Properties predicted by machine learning.

ML-r²SCAN+U run on ZrCdGeO5 (P2_1/c), at T = 300 K finished: isotopically pure lattice thermal conductivity = 2.6 W/mK
ML-DFT (r2SCAN) run on Ag2In2GeS6 (P3), at T = 300 K finished: isotopically pure lattice thermal conductivity = 0.7 W/mK
ML-DFT (r2SCAN) run on Ga2SeO6 (Pnnm), temperature: 300 finished: Tr(κL)/3 of the isotopically pure material at room temperature (BTE, r2SCAN functional) = 14 W/mK
ML-r²SCAN+rVV10 run on SnBaS2 (P2_1/m) finished: Tr(κL)/3 of the isotopically pure material at room temperature (BTE, r2SCAN functional) = 1.4 W/mK
ML-DFT (r2SCAN) run on KMo3Si2O9 (Ama2) finished: Tr(κL)/3 of the isotopically pure material at room temperature (BTE, r2SCAN functional) = 5 W/mK
ML-r²SCAN+rVV10 run on CuGaZrS3 (Cmcm), at T = 300 K finished: isotopically pure lattice thermal conductivity = 1.6 W/mK
ML-DFT (r2SCAN) run on Ca4MgSi2N6 (Fddd), at 300 K finished: isotopically pure lattice thermal conductivity = 3 W/mK
ML-DFT (r2SCAN) run on Mg3B7O13Cl (Immm), at T = 300 K finished: isotopically pure lattice thermal conductivity = 8 W/mK
ML-r²SCAN+rVV10 run on La2Zr2O7 (C2/m), temperature: 300 finished: Tr(κL)/3 of the isotopically pure material at room temperature (BTE, r2SCAN functional) = 5 W/mK
ML-r²SCAN+rVV10 run on Ba2Al2Si3Se11 (P2/m), at T = 300 K finished: isotopically pure lattice thermal conductivity = 0.7 W/mK
ML-r²SCAN+rVV10 run on AsO2 (Pnma) finished: Tr(κL)/3 of the isotopically pure material at room temperature (BTE, r2SCAN functional) = 2.8 W/mK
ML-DFT (r2SCAN) run on NiSb2O6 (C2/m), at T = 300 K finished: isotopically pure lattice thermal conductivity = 18 W/mK
ML-r²SCAN+U run on Fe2GeO5 (Cmcm), at 300 K finished: isotopically pure lattice thermal conductivity = 8 W/mK
ML-DFT (r2SCAN) run on Al6Ge4O15 (R3), at T = 300 K finished: isotopically pure lattice thermal conductivity = 24 W/mK
ML-DFT (r2SCAN) run on NaLiMgAlBTe5 (C222_1), at T = 300 K finished: isotopically pure lattice thermal conductivity = 0.9 W/mK
ML-r²SCAN+rVV10 run on LiTh3Ga2Bi3Te3 (P63/mmc) finished: Tr(κL)/3 of the isotopically pure material at room temperature (BTE, r2SCAN functional) = 2.5 W/mK
ML-r²SCAN+rVV10 run on Mg2In6Sn2AsP9 (P1) finished: Tr(κL)/3 of the isotopically pure material at room temperature (BTE, r2SCAN functional) = 21 W/mK
ML-r²SCAN+rVV10 run on Li2Sc3AsS4 (R-3m) finished: Tr(κL)/3 of the isotopically pure material at room temperature (BTE, r2SCAN functional) = 6 W/mK
ML-r²SCAN+rVV10 run on C2H6S2 (P21/c), temperature: 300 finished: Tr(κL)/3 of the isotopically pure material at room temperature (BTE, r2SCAN functional) = 1.8 W/mK
ML-r²SCAN+rVV10 run on Ge2TeS (R-3m), temperature: 300 finished: Tr(κL)/3 of the isotopically pure material at room temperature (BTE, r2SCAN functional) = 1.8 W/mK
ML-r²SCAN+rVV10 run on Rb2In2Se7 (P-1), at T = 300 K finished: isotopically pure lattice thermal conductivity = 0.5 W/mK
ML-r²SCAN+U run on Ca8Cr3RhV4O24 (P-1), at T = 300 K finished: isotopically pure lattice thermal conductivity = 5 W/mK
ML-r²SCAN+U run on Cu2Cr2GeO6 (P1), at T = 300 K finished: isotopically pure lattice thermal conductivity = 11 W/mK
ML-DFT (r2SCAN) run on Lu3Ru5O12 (Pna2_1), temperature: 300 finished: Tr(κL)/3 of the isotopically pure material at room temperature (BTE, r2SCAN functional) = 5 W/mK